A fitted model's guesses for real and hypothetical materials (not calculations):

GaN/amorphous C0.7Sc0.3O1.13N0.48 interface by ML-r2SCAN with hybrid band edges (remark: a learned potential made the glass; this method failed a lab check) => conduction band offset (insulator relative to the semiconductor) 2.40 eV
GaN/amorphous In0.9Nb0.1O1.6 interface by ML-r2SCAN with hybrid band edges (remark: a learned potential made the glass; this method failed a lab check) => conduction band offset (insulator relative to the semiconductor) -1.25 eV